Predictions of a model fitted to DFT for real and hypothetical materials (not simulated directly).

1. CuGaSeS (I2₁2₁2₁), Fe_Cu defect: ML-r2SCAN with HSE06 band edges (remark: further charges may be stable) (+1/0) defect level above the top of the valence band 1.16 eV
2. Ga₃AlAs₄ (Cm), As_Al defect: ML-DD-RSH-CAM (remark: further charges may be stable) (+1/0) defect level above the top of the valence band 1.06 eV
3. SrAl2O4 (Cmcm), O vacancy: ML-DD-RSH-CAM (remark: further charges may be stable) (+1/0) defect level above the top of the valence band 5.30 eV